These calculated values have been blurred a little, so none is exact

- silicon, V_Si defect next to N substituting for Si: approximate HSE06 location of ε(+1/0) above the valence band edge 0 eV
- monoclinic HfO2 (space group P21/c), nearest-neighbor pair of substitutional strontium on the hafnium sublattice and silicon on the hafnium site: approximate HSE06 binding energy with the Fermi level at mid-gap 1.2 eV
- zinc-blende GaAs, first-neighbour pair formed by substitutional S on the As site and H at an interstitial site: approximate HSE06 transition level above valence band (+2/0) 0.65 eV
- HfZrO4 (space group Pc), N on O's site next to Sc on Hf's site, an ordered alloy: approximate HSE06 binding energy associated with N_O(+2) + Sc_Hf(-1) → N_O–Sc_Hf(+1) 0.53 eV
- SiGe, ordered as zinc blende (the real alloy is random), interstitial H atom, q = -1: approximate r2SCAN activation energy for migration (in all three dimensions) 0.98 eV
- fluorite CaF2, Sn interstitial [+2]: approximate HSE06 (remark: r2SCAN's barrier changed by -0.37 eV from the smaller supercell to the larger, so it may not be converged in the cell's size) migration energy (in all three dimensions) 2.48 eV
- bixbyite In2O3 (space group Ia-3), nearest-neighbour configuration of Al substituting for In and interstitial H: approximate HSE06 binding energy (positive if they attract) (Fermi level at the conduction band's bottom) 0.46 eV
- SiC (space group P63mc), Se(Si) diffusing via V(Si), q = -2, 4H: approximate HSE06 migration energy (within the (0 0 1) plane) 5.17 eV
- wurtzite GaN, Au atom at an interstitial site with charge +1: approximate HSE06 diffusion barrier (within the (0 0 1) plane) 0.68 eV
- wurtzite AlN, B on Al's site next to Li on Al's site: approximate HSE06 neutral-state association energy 0.85 eV
- GeO2, Au(i)^+1, α-quartz: approximate r2SCAN hopping barrier for long-range diffusion (along [0 0 1]) 0.82 eV
- BN (space group F-43m), missing N atom: approximate HSE06 (remark: v_N(-3) can rearrange into a lower defect; v_N(-3) has rearranged away from the named sites; v_N can rearrange into a lower defect; at or just beyond a band edge in HSE06) -1/-3 level relative to the VBM 6.62 eV